Estimated by a model fitted to DFT

* wurtzite GaN (P63mc), C on N's site next to interstitial F: ML-estimated HSE06 (remark: shallow levels aren't counted) trap level E_t − E_v (2+/0) 0.92 eV